Estimates, from a fitted model

At room temperature the ML-estimated Debye temperature θ_D of HfPt2 is approximately 260 K.
Per our discussion, Ba1 Bi2 Rh2 has an ML-estimated Debye temperature of 160 K.
Co0.45Au1.55P has an ML-estimated Debye temperature of approximately 211 kelvin.
fwiw the ML-estimated Debye temperature Θ_D of Ag2 F25 Sr5 is 290 kelvin